Q: What does ML-r2SCAN+rVV10 give for Cs3AlAgTe2Se12 (Pa-3)?
A: The vm is 1.59 km/s.

Q: What does ML-DFT-r2SCAN give for ScGaCu17Si2Pd (F-43m, no. 216)?
A: The vm is 2.84 km/s.

Task: estimate the ML-DFT-r2SCAN result for Eu5Hf2 (C2/c).
Answer: vm 1.57 km/s

Q: What does ML-DFT-r2SCAN give for ScZrIr2Si4 (Amm2)?
A: The vm is 2.95 km/s.

Q: What does ML-DFT-r2SCAN give for Zr6Ga3C2N (C2/m, no. 12)?
A: The vm is 4.13 km/s.

Task: estimate the ML-r2SCAN+rVV10 result for AgHoS2 (R-3m, no. 166).
Answer: vm 1.82 km/s

Q: What does ML-DFT-r2SCAN give for Ru2HfGe (P4/mmm, no. 123)?
A: The vm is 3.19 km/s.

Q: What does ML-DFT-r2SCAN give for CaMg30Cd2Cu4Rh3 (P-6m2, no. 187)?
A: The vm is 3.14 km/s.

Q: What does ML-DFT-r2SCAN give for K2Na2GeS4 (P2/c, no. 13)?
A: The vm is 2.41 km/s.

Q: What does ML-DFT-r2SCAN give for Sr6Si13Zn4 (Im-3m, no. 229)?
A: The vm is 3.70 km/s.

Task: estimate the ML-r2SCAN+rVV10 result for Sr2MgSnTe4 (P2/m, no. 10).
Answer: vm 2.37 km/s

Task: estimate the ML-DFT-r2SCAN result for Ho2VAg3Pt (P6_3/mmc, no. 194).
Answer: vm 2.10 km/s

Q: What does ML-r2SCAN+rVV10 give for SnH3C2O2Cl2 (P-1, no. 2)?
A: The vm is 1.87 km/s.

Task: estimate the ML-DFT-r2SCAN result for AuGaO2 (P63/mmc).
Answer: vm 2.73 km/s

Q: What does ML-DFT-r2SCAN give for Mn2RuAuO6 (P2_1/c, no. 14)?
A: The vm is 3.01 km/s.

Task: estimate the ML-r2SCAN+rVV10 result for C14H14CdN6O3S2 (C2/c, no. 15).
Answer: vm 2.04 km/s

Q: What does ML-r2SCAN+U+rVV10 give for AlO(PO4) (P4/n, no. 85)?
A: The vm is 3.88 km/s.

Task: estimate the ML-r2SCAN+rVV10 result for Be2Fe2TeSeS2 (P3m1, no. 156).
Answer: vm 2.91 km/s

Task: estimate the ML-DFT-r2SCAN result for Al15Si3Ir4W3 (R3, no. 146).
Answer: vm 3.94 km/s

Task: estimate the ML-DFT-r2SCAN result for Y3Cu3Zn (C2/m, no. 12).
Answer: vm 1.99 km/s

Task: estimate the ML-DFT-r2SCAN result for Mn2ZnIn4Cu3Au8 (C2/m, no. 12).
Answer: vm 1.57 km/s

Task: estimate the ML-DFT-r2SCAN result for MgIr2Ga2 (I4/mmm).
Answer: vm 2.36 km/s

Task: estimate the ML-DFT-r2SCAN result for Sr2ISb4Ge3 (Cm, no. 8).
Answer: vm 1.93 km/s

Task: estimate the ML-r2SCAN+U result for ZnMn(PO4)2 (I-4).
Answer: vm 2.96 km/s